Crystal  Symmetry  Functional  Average interband contribution to Im(ε) in the 800–2500 nm range
rhombohedral Ga1 Ir3 Y2  R-3m  ML-r2SCAN meta-GGA  41.6